| compound | symmetry | theory | remark | result |
|---|---|---|---|---|
| melt-quenched amorphous Te$_{0.62}$Sb$_{0.27}$Ga$_{0.11}$ | - | ML-r²SCAN+D3 | a learned potential made the glass | estimated gap without tail states 1.02 eV |
| La6NSn5 | C2/m | ML-r²SCAN+rVV10 | - | plasma frequency 1.79 eV |